Calculated results with some random noise added

approximate r2SCAN gives the -2 state of Al_C + V_C complex in diamond (unpaired electrons: 1) (remark: The r2SCAN search in the smaller supercell gave a path whose top lies 0.2 eV above this path's highest saddle in that same cell) a migration barrier (in all three dimensions) of 7.34 eV.

approximate HSE06 gives the Mg_Si-P_Si complex in beta-Si3N4 a ε(+1/0) above the valence band maximum of 0.17 eV.

approximate HSE06 predicts that a complex of indium in place of one zinc atom and a V_O vacancy in wurtzite ZnO has a binding energy of the pair in charge state +3 of -1.17 eV.

approximate HSE06 predicts that a single O interstitial directly beside the O interstitial in InGaZnO4 (P2/m) (an ordered alloy) has a stabilization energy of the pair in O_i(+1) + O_i(+1) → O_i–O_i(+2) of -0.52 eV.

approximate HSE06 gives substitutional gallium on the aluminum sublattice paired with a Cu_i interstitial in α-Al2O3 a transition level above valence band (+3/+2) of 0.53 eV.

approximate HSE06 predicts that the F_O-Sr_Hf complex in Hf0.5Zr0.5O2 in hafnia's polar orthorhombic form, with Hf and Zr in alternate (001) planes (remark: the host may rearrange around F_O–Sr_Hf(+2); the host may rearrange around Sr_Hf(+2)) has a complex binding energy with E_F at the host's own trapped hole's level of 0.33 eV.

approximate HSE06 predicts that the C_Si-O_i complex in α-quartz SiO2 has a charge-neutral pair binding energy of 1.23 eV.

approximate HSE06 predicts that In on Hf's site next to N on O's site in monoclinic HfO2 (P21/c) has a +1/-2 level, VBM-referenced of 2.22 eV.

approximate HSE06 predicts that a single Mg atom replacing Si adjacent to an empty Si lattice site in 4H-SiC (P63mc) (remark: Mg_Si–v_Si(+2) can rearrange into a lower defect; Mg_Si–v_Si can rearrange into a lower defect; at or just beyond a band edge in HSE06) has a transition level for +2/+1 relative to the VBM of -0.08 eV.

approximate HSE06 gives interstitial N next to interstitial N in wurtzite AlN a transition level for +2/+1 relative to the VBM of 1.73 eV.

approximate HSE06 predicts that the N_O-V_O pair in zircon, ZrSiO4 (remark: N_O–v_O(+1) has rearranged away from the named sites) has an energy of the +2/+1 transition above the valence band top of 1.35 eV.

approximate r2SCAN gives migration of interstitial Ga in BN (F-43m) (zinc-blende, charge +1) an energy barrier for diffusion (excluding formation) (in all three dimensions) of 4.99 eV.

approximate HSE06 gives a nearest-neighbor pair of substitutional Mn on the Ga sublattice and F replacing a N atom in wurtzite GaN a +1/-1 thermodynamic level (from VBM) of 3.69 eV.

approximate HSE06 predicts that a single Zn atom replacing Ga as a nearest neighbour of an interstitial Li atom in β-Ga2O3 has a binding energy (positive if they attract) (Fermi level at the host's own trapped hole's level) of 0.33 eV.

approximate r2SCAN predicts that interstitial F [-1] in litharge-type SnO has a diffusion barrier (within the (0 0 1) plane) of 0.46 eV.

approximate HSE06 predicts that a nearest-neighbor pair of a H atom at an interstitial site and a Si_Ge substitution in tetragonal GeO2 has a binding energy of the neutral pair of -0.38 eV.

approximate HSE06 predicts that a complex of a Ga atom occupying a Ti site and Nb on the Ti site in rutile TiO2 (remark: sensitive to the host's soft mode) has a binding energy (positive if they attract) (between neutral defects) of 2.93 eV.

approximate r2SCAN predicts that diffusing Li interstitials carrying total charge +1 in WS2 (P63/mmc) (bulk 2H) has a diffusion barrier (within the (0 0 1) plane) of 0.49 eV.

approximate r2SCAN predicts that Cl_int in the -1 charge state in rhombohedral LiTaO3 (remark: In r2SCAN another form that isn't compact lies up to 0.3 eV below the one that the barrier counts from) has a migration barrier (in all three dimensions) of 1.08 eV.

approximate HSE06 gives the O_Se-H_i complex in bulk 2H-WSe2 a binding energy (positive if they attract) (O_Se(0) + H_i(+1) → O_Se–H_i(+1)) of 0.26 eV.

approximate HSE06 gives the nearest-neighbour pair of Sn at a site normally held by Ga and a single As vacancy in ZB GaAs (remark: Sn_Ga–v_As can rearrange into a lower defect) a ε(+2/0) above the valence band maximum of 0.61 eV.

approximate HSE06 predicts that the O_P-H_i pair in zinc-blende GaP (F-43m) has a binding energy (positive if they attract) (O_P(+1) + H_i(+1) → O_P–H_i(+2)) of 0.62 eV.

approximate r2SCAN predicts that Mo_Ti bound to a nearest-neighbour Ti vacancy in rock-salt TiN (remark: The test that the top is a first-order saddle didn't settle) has a migration barrier (in all three dimensions) of 3.82 eV.

approximate r2SCAN predicts that Co_Ta–V_Ta pair in WC-type TaN has a diffusion barrier (within the (0 0 1) plane) of 3.15 eV.

approximate HSE06 predicts that the Ge_Zr-Ta_Zr complex in monoclinic ZrO2 (remark: some electrons of Ge_Zr–Ta_Zr(-2) may be the host's own) has a fixed-charge binding energy (q = -2) of 0.21 eV.

approximate HSE06 predicts that a nearest-neighbor pair of an As vacancy and Si replacing an Al atom in zinc-blende AlAs (remark: Si_Al–v_As can rearrange into a lower defect) has a binding energy evaluated at the valence band's top of -0.59 eV.

approximate HSE06 predicts that a Ti_Hf substitution paired with Y in place of one Hf atom in hafnon, HfSiO4 has an energy of the -1/-2 transition below the conduction band bottom of 3.03 eV.

approximate r2SCAN gives C migration by the interstitial mechanism in Ge (Fd-3m) (diamond-cubic, charge 0, unpaired electrons: 2) a migration energy (in all three dimensions) of 0.52 eV.

approximate HSE06 gives the B_Si-V_O complex in orthorhombic Si2N2O a +1/0 ionization level above the VBM of 2.55 eV.

approximate HSE06 gives the N_O-V_La pair in A-type La2O3 (remark: N_O(+4) may not be converged) an energy lowering upon pairing, N_O(+4) + v_La(-3) → N_O–v_La(+1) of 3.63 eV.

approximate r2SCAN predicts that Se_Si with a neighbouring V_Si, q = 0 in silicon (unpaired electrons: 2) (remark: If the spin changes on the way, to 0 unpaired electrons, the barrier in r2SCAN could be as low as 2.00 eV; If the spin changes on the way, to 0 unpaired electrons, the barrier in HSE06 could be as low as 2.01 eV) has a migration barrier (in all three dimensions) of 2.05 eV.